Surrogate-model predictions

ML-predicted r²SCAN+rVV10 predicts that P-4m2 CdZnTe2(001) [zincblende (100)] on Fm-3m NaF(100) has an ideal work of separation of 0.4 J/m2. ML-predicted r²SCAN+rVV10 predicts that Bi3Se4(0001) on PrB6(111) has an ideal work of separation of 0.5 J/m2. ML-predicted r²SCAN+rVV10 predicts that hexagonal NbN(10-10) on BaI2(101) (remark: this method failed a lab check: work of separation) has an ideal work of separation of 0.3 J/m2. ML-predicted r²SCAN+rVV10 gives ScSe(100) on Cu2CdSiTe4(103) (remark: this method failed a lab check: work of separation) an ideal work of separation of 0.7 J/m2. ML-predicted r²SCAN+rVV10 predicts that ZrN(100) on Mo5Ge3(100) has an ideal work of separation of 1.9 J/m2. ML-predicted r²SCAN+rVV10 gives YNi2(111) on InOF(100) (remark: this method failed a lab check: work of separation) an ideal work of separation of 3.4 J/m2. ML-predicted r²SCAN+rVV10 gives NdCd(110) on CuRhO2(10-14) (remark: this method failed a lab check: work of separation) an ideal work of separation of 3.8 J/m2. ML-predicted r²SCAN+rVV10 gives NbIr(101) on Nb3Ge(111) an ideal work of separation of 4 J/m2. ML-predicted r²SCAN+rVV10 predicts that Cs2S3(010) on BaWO4(001) has an ideal work of separation of 0.3 J/m2. ML-predicted r²SCAN+rVV10 gives Ir3Si(101) on Nb3B2(100) an ideal work of separation of 5.4 J/m2. ML-predicted r²SCAN+rVV10 predicts that CuAu3(110) on tetragonal PbTiO3(100) (remark: this method failed a lab check: work of separation) has an ideal work of separation of 1.1 J/m2. ML-predicted r²SCAN+rVV10 predicts that Fd-3m SrPd2(100) on I-4m2 KGa3(112) (remark: this method failed a lab check: work of separation) has an ideal work of separation of 2 J/m2. ML-predicted r²SCAN+rVV10 gives Sn(110) on Bi2Te3(0001) (remark: this method failed a lab check: work of separation) an ideal work of separation of 0.4 J/m2. ML-predicted r²SCAN+rVV10 predicts that P6422 TaSi2(0001) on C2/m CuNbO3(021) (remark: this method failed a lab check: work of separation) has an ideal work of separation of 1.9 J/m2. ML-predicted r²SCAN+rVV10 gives P63/mmc Pt2B(0001) on F-43m BN(110) (remark: this method failed a lab check: work of separation) an ideal work of separation of 1.4 J/m2. ML-predicted r²SCAN+rVV10 predicts that Ta(100) on NiSb2(101) has an ideal work of separation of 3 J/m2. ML-predicted r²SCAN+rVV10 gives P63/mmc NbSe2(0001) on P-3m1 La2O2S(0001) (remark: this method failed a lab check: work of separation) an ideal work of separation of 0.5 J/m2. ML-predicted r²SCAN+rVV10 predicts that TaN(10-10) (P-62m) on CuRhO2(01-12) (remark: this method failed a lab check: work of separation) has an ideal work of separation of 3.3 J/m2. ML-predicted r²SCAN+rVV10 gives P63/mmc Sm(0001) on Fm-3m Li3Sb(100) (remark: this method failed a lab check: work of separation) an ideal work of separation of 1.2 J/m2. ML-predicted r²SCAN+rVV10 gives ZnV2O6(10-1) on NdPdBi(110) an ideal work of separation of 1.5 J/m2. ML-predicted r²SCAN+rVV10 gives SiO2(001) (I-42d) on InSe(0001) (P63/mmc) an ideal work of separation of 0.6 J/m2. ML-predicted r²SCAN+rVV10 gives Al(111) on Ti2N(110) (anti-rutile structure) (remark: this method has passed no lab check, and failed one on pairs that react) an ideal work of separation of 3.1 J/m2. ML-predicted r²SCAN+rVV10 predicts that P4/mmm CuAu(001) on R-3m B13C2(01-15) has an ideal work of separation of 3.5 J/m2. ML-predicted r²SCAN+rVV10 gives Pbcn V2C(110) on Pm-3n W(110) an ideal work of separation of 6.9 J/m2.